Surrogate-model predictions

Within ML-predicted r2SCAN+rVV10, titanium diboride (10$\bar{1}$2) on an YZn(110) substrate is found to have a work of separation of 3.2 J/m².

Within ML-predicted r2SCAN+rVV10, zirconium dihydride (101) on a TmIn$_{3}$(100) substrate is found to have a work of separation of 1.9 J/m².

Within ML-predicted r2SCAN+rVV10, dizirconium silicide (101) on a Pt$_{2}$Ge$_{3}$(100) substrate is found to have a work of separation of 3.7 J/m².

YbIn(100) on a Zr$_{2}$Ni(110) substrate was studied in ML-predicted r2SCAN+rVV10, where its work of separation equals 2.9 J/m².

Within ML-predicted r2SCAN+rVV10, hafnium nitride (100) on a Ba$_{2}$Nb$_{5}$O$_{9}$(001) substrate is found to have a work of separation of 1.7 J/m².

nickel subsulfide (01$\bar{1}$2) on a germanium(110) substrate was studied in ML-predicted r2SCAN+rVV10 (remark: this method failed a lab check: work of separation), where its work of separation equals 2.4 J/m².

Within ML-predicted r2SCAN+rVV10, gold(100) on a VTc(110) substrate is found to have a work of separation of 3.9 J/m².

titanium monosilicide (210) on a Ta$_{2}$Se(001) substrate was studied in ML-predicted r2SCAN+rVV10, where its work of separation equals 0.7 J/m².

Within ML-predicted r2SCAN+rVV10, TmIn$_{3}$(110) on a VNi$_{3}$(112) substrate is found to have a work of separation of 3 J/m².

Within ML-predicted r2SCAN+rVV10, Pbcn BiVO4(010) on R-3 ZnPtF6(01-12) is found to have a work of separation of 0.8 J/m².

Within ML-predicted r2SCAN+rVV10, Pm-3n Nb3Au(100) on Pm-3n W(111) is found to have a work of separation of 5.6 J/m².

Within ML-predicted r2SCAN+rVV10, RbPrSe$_{2}$(0001) on a titanium dioxide (100) [P4$_{2}$/mnm] substrate is found to have a work of separation of 0.4 J/m².

aluminum(001)/nickel germanide (210) (MnP type) was studied in ML-predicted r2SCAN+rVV10 (remark: this method has passed no lab check, and failed one on pairs that react), where its work of separation equals 2.3 J/m².

Within ML-predicted r2SCAN+rVV10, C2/m As2Te3(001) on R-3 ZnPdF6(0001) is found to have a work of separation of 0.8 J/m².

Within ML-predicted r2SCAN+rVV10, lanthanum niobate (010) on a copper vanadium selenide (110) substrate is found to have a work of separation of 0.7 J/m².

Within ML-predicted r2SCAN+rVV10, rhenium(0001) on a Zr$_{3}$Al$_{3}$C$_{5}$(0001) substrate is found to have a work of separation of 3.5 J/m².